Estimates from a network trained on simulations for materials that may not exist (not calculations):

## junction between BaZrO₃ and SrSnO₃, (001) orientation, at the in-plane lattice constant of K₀.₅Na₀.₅NbO₃
an ML model of a dielectric-dependent hybrid+SOC results
remark: this method failed a lab check
hole barrier from the first layer into the second: 0.40 eV

## MoSi₂N₄ monolayer/Td-MoTe₂
ML-r2SCAN+rVV10 results
unrelaxed work of separation: 0.27 J/m²

## Hf₃Ba electrode on Al₂O₃
ML-r2SCAN results
remark: a learned potential made the glass
unrelaxed work of separation: 2.21 J/m²

## Ni₄Te₇PI₂ (R3̄m, no. 166)
ML-r2SCAN+rVV10 results
energy of formation: -0.19 eV per atom

## CuMnF₆ (Fm3̄m, no. 225)
ML-r2SCAN+U results
predicted band gap: 0.71 eV

## Cd(O₂)F₃ (P1̄, no. 2)
ML-HSE06 results
electronic permittivity: 2.25

## Ca2GaTaO6 (I4/m), O vacancy
ML-HSE06 results
remark: further charges may be stable
transition level above valence band (0/-1): 5.00 eV

## amorphous Si₀.₈₄Ge₀.₁₃Al₀.₀₃O₀.₇₉₄N₀.₇₉₄
ML-r2SCAN+rVV10 results
remark: a learned potential made the glass
density: 2.98 g/cm³